According to ML-DFT (r2SCAN), Ag₄Ru₂Sn in Cmmm has a resistivity × MFP, worst axis of 22.3 ×10⁻¹⁶ Ω m².